## Mo2Si [P4/nmm]
ML-DFT (r2SCAN) results
bulk modulus K: 248 GPa

## rubidium antimonide (Rb₃Sb) [P6₃/mmc]
ML-r2SCAN+rVV10 results
bulk modulus K: 12.2 GPa

## Sc4Pt2Cu [I4/mmm]
ML-DFT (r2SCAN) results
bulk modulus K: 109 GPa

## Nb₃N [P4₂/n]
ML-r2SCAN+rVV10 results
bulk modulus K: 235 GPa

## Ba3Al2Ge4 [P31m]
ML-DFT (r2SCAN) results
bulk modulus K: 46.3 GPa

## selenium dichloride (SeCl₂) [P6₃/mmc]
ML-r2SCAN+D4 results
bulk modulus K: 12.8 GPa

## Nb₅Cr₄Ru [P4/mmm]
ML-DFT (r2SCAN) results
bulk modulus K: 201 GPa

## V₅Hf₄Al [P4/mmm]
ML-DFT (r2SCAN) results
bulk modulus K: 109 GPa